ordered FeIn$_{0.5}$Al$_{0.5}$ [R$\bar{3}$] / ML-r²SCAN / bulk modulus B 108 GPa